Q: What does ML-DFT (PBEsol) give for Ti3CuAl2C (Fd-3m)?
A: The shear modulus is 114 GPa.